crystal  symmetry  system  method  remark  result
Sn2NiAl  P4/mmm, No. 123  -  ML-DFT (r2SCAN)  -  compression modulus 83 GPa
BaPd3Ga2 (20-21) surface  P6/mmm, No. 191  -  ML-DFT (r2SCAN)  -  work function Φ 3.3 eV
dimagnesium silicide (Mg2Si)  Fm-3m, No. 225  neutral Mg-site vacancy (V_Mg), magnesium-rich environment  ML-DFT (r2SCAN)  -  E_f 1.9 eV
Mg3ZrO5 (1 0 0) surface  Pca2_1, No. 29  -  ML-DFT (r2SCAN)  -  ionisation energy 5.7 eV
SiS2(110) (Ibam)/BaMg2Bi2(0001) (P-3m1)  -  -  ML-r²SCAN+rVV10  this method failed a lab check  ideal work of separation (W_sep) 0.2 J m-2
NiAl3Si3  Cmcm, No. 63  -  ML-DFT (r2SCAN)  -  ΔH_f -0.1 eV atom⁻¹
AgMnOIr  P6/m  -  ML-DFT (r2SCAN)  -  plasma energy 3.1 eV
LiMg2AlSe4  P2_1, No. 4  -  ML-DFT (r2SCAN)  -  total (electronic + ionic) dielectric constant 7
Zn3BAsS3  R3m, No. 160  neutral S-site vacancy (V_S), sulfur-rich environment  ML-DFT (r2SCAN)  -  E_f 3.5 eV
Ca3Mg2Al4Ge4P2  C2/m, No. 12  -  ML-DFT (r2SCAN)  -  shear modulus of elasticity 43 GPa
In0.5Al0.25Ga0.25As/AlAs1−xSbx (x = 0.5) heterojunction, pseudomorphic on GaAs(001)  -  -  ML-HSE06 + SOC  this method failed a lab check  E_v(In0.5Al0.25Ga0.25As) - E_v(AlAs0.5Sb0.5) -0.2 eV
Ca4PNSe  Cmcm, No. 63  -  ML-hybrid DFT (HSE06)  -  estimated E_g 1.6 eV
amorphous As95Sc5 oxynitride with 16% N  -  -  ML-DFT (r2SCAN)  a learned potential made the glass  energy of formation per atom -1.6 eV atom⁻¹
FePt4Rh2  R-3m, No. 166  -  ML-DFT (r2SCAN)  -  ΔH_f -0.1 eV atom⁻¹
Ni3Ta gate electrode on amorphous SiO2  -  -  ML-DFT (r2SCAN)  a learned potential made the glass  unrelaxed W_ad 0.9 J m-2
amorphous Ge8Sb16Te54Se22  -  -  ML-r²SCAN+D3  a learned potential made the glass  estimated electronic band gap ignoring tail states 1.0 eV